Estimated by a model fitted to DFT

4H-SiC, hydrogen interstitial beside a chromium interstitial | ML-estimated HSE06 (remark: shallow levels aren't counted) | thermodynamic +3/+2 level above the valence band 0.3 eV
cubic Y2O3 (Ia-3), La substituting for Y beside C at an O site | ML-HSE06 (remark: shallow levels aren't counted) | E_C − ε(+4/+2) 2.97 eV
silicon, B_Si-Sc_Si pair | ML-predicted HSE06 | binding energy with pair and constituents neutral 0.89 eV
θ-Al2O3, Ru atom at an interstitial site with charge 0 | ML-estimated r2SCAN | long-range migration barrier 0.62 eV
beta-Ga2O3 (C2/m), Li on the Ga sublattice with As substituting for O as its nearest neighbour | estimated HSE06 (remark: shallow levels aren't counted) | transition level below conduction band (+5/+4) 2.88 eV
zinc-blende GaP, N at a site normally held by P next to a single Mn interstitial | estimated HSE06 | defect-pair binding energy for N_P(0) + Mn_i(0) → N_P–Mn_i(0) 0.37 eV
CdTe, S(i) in charge state 0, zinc-blende | estimated r2SCAN | activation energy for migration 0.57 eV
diamond (C), As substituting for C paired with an extra, interstitial Cl atom | ML-HSE06 (remark: shallow levels aren't counted) | 0/-1 charge-state transition energy above the VBM 5.1 eV
Pt, Pt-site S with an adjacent Pt vacancy, fcc | surrogate r2SCAN | migration enthalpy 0.71 eV
diamond-cubic Ge (Fd-3m), Pt_Ge-F_i complex | ML-predicted HSE06 | energy gain upon Pt_Ge(0) + F_i(-1) → Pt_Ge–F_i(-1) 0.55 eV
wurtzite AlN, one Te atom in place of a host N atom as a nearest neighbour of a single Ga atom replacing Al | ML-estimated HSE06 (remark: shallow levels aren't counted) | E(0/-1) − E_VBM 5.33 eV
orthorhombic Si2N2O, Cu on the Si sublattice with one Al atom in place of a host Si atom as its nearest neighbour | surrogate HSE06 (remark: shallow levels aren't counted) | ε(0/-1) referenced to the valence band edge 1.02 eV